formula	symmetry	system	theory	remark	result
Ge2As2S6ClF	P3	-	ML-HSE06+D3	-	predicted band gap 3.21 eV
Be5(BF4)F9	P2_1/c	-	ML-HSE06 hybrid DFT	-	predicted band gap 10.11 eV
silver gallium selenide (AgGaSe2)	R-3m	neutral missing Ga atom (V_Ga), Ga-rich conditions	ML-r2SCAN+rVV10	-	formation energy 1.88 eV
Sr2Mg16Ga	R3m	(01-18) surface	ML-r2SCAN meta-GGA	-	surface energy 0.75 J/m²
CuAlS2	I-42d	Cu migration by the vacancy mechanism, charge: 1, path: the easiest	ML-HSE06 on a learned potential's paths	-	migration barrier 0.86 eV
GaTe3Cl4	I-4	-	ML-r2SCAN+rVV10	without LO-TO splitting	highest zone-center phonon frequency 348 cm⁻¹
interface between Sn3Hf and amorphous ZrO2	-	-	ML-r2SCAN meta-GGA	a learned potential made the glass; this method failed a lab check	effective work function 3.99 eV
TbPdSb	F-43m	-	ML-HSE06 hybrid DFT	4f levels left out	predicted band gap 0.46 eV